## Ga4PdPtSi2 (space group P-6m2, #187)
ML-r2SCAN meta-GGA results
minimum unscreened plasma energy over polarizations: 4.08 eV

## YCu8Al2 (space group C2/m, #12)
ML-r2SCAN meta-GGA results
minimum unscreened plasma energy over polarizations: 4.36 eV

## La3Nb6Zn2Si7Rh15 (space group C2/m)
ML-r2SCAN meta-GGA results
minimum unscreened plasma energy over polarizations: 1.60 eV

## CaIrO3 (space group P6_3mc, #186)
ML-r2SCAN meta-GGA results
minimum unscreened plasma energy over polarizations: 0.33 eV

## IrFeZn2 (space group P4/mmm)
ML-r2SCAN meta-GGA results
minimum unscreened plasma energy over polarizations: 3.54 eV

## Cu5Pt (space group P6_3/mmc, #194)
ML-r2SCAN meta-GGA results
minimum unscreened plasma energy over polarizations: 6.15 eV

## CaNi2BP (space group I4mm)
ML-r2SCAN meta-GGA results
minimum unscreened plasma energy over polarizations: 4.05 eV

## Sc3RhIn2Zn3 (space group P-42_1c, #114)
ML-r2SCAN meta-GGA results
minimum unscreened plasma energy over polarizations: 2.72 eV

## Ca2HfVN4 (space group P2/m, #10)
ML-r2SCAN meta-GGA results
minimum unscreened plasma energy over polarizations: 1.98 eV

## V3In2PdRh6 (space group P4/mmm, #123)
ML-r2SCAN meta-GGA results
minimum unscreened plasma energy over polarizations: 2.41 eV

## CaTiMn2AlGa2 (space group Cm, #8)
ML-r2SCAN meta-GGA results
minimum unscreened plasma energy over polarizations: 1.52 eV

## Ba2Ni2Te (space group R-3m, #166)
ML-r²SCAN+rVV10 results
minimum unscreened plasma energy over polarizations: 0.99 eV